A machine-learned model estimated all of the following values to approximate the stated functional; they are not calculations or measurements. Some random noise has been added.

The ML-estimated HSE06 number for the capture energy (drop in energy on adding one neutral interstitial to the neutral cluster) of the B_i defect added to the vacancy-centred Be3V cluster in germanium is 3.1 eV.
Going by ML-estimated HSE06, the capture energy (drop in energy on adding one neutral interstitial to the neutral cluster) for a dopant-vacancy complex of composition Zn3V in Si after capturing Pt at an interstitial site should be 2.5 eV.
Entry for a single As atom replacing Ge adjacent to a single Cd atom replacing Ge in Ge (Fd-3m): ML-estimated HSE06 pair binding energy (neutral charge states, negative if unbound) = 1.6 eV.
The ML-estimated HSE06 prediction for the interstitial trapping energy (energy before capture minus energy after, neutral charge states throughout) of the defect in Ge made by adding an extra Mo atom between lattice sites to the vacancy-centred ZnV cluster is about 2.54 eV.
For Ni at a site normally held by Si adjacent to a substitutional S atom in Si, we find the ML-estimated HSE06 binding energy (cost of moving the two defects far apart, all species neutral) to be 2.07 eV.
For a vacant site bordered by three Sn in substitutional positions in germanium after capturing an interstitial Mn atom, the trap binding energy (last interstitial only, all species neutral, positive if trapped) at the ML-estimated HSE06 level of theory is 1.93 eV.
For the overall cluster binding energy (all species neutral, positive when more stable than the fully separated parts) for the vacancy-dopant cluster Se2Be2V in Ge, the ML-estimated HSE06 value is about 5.75 eV.
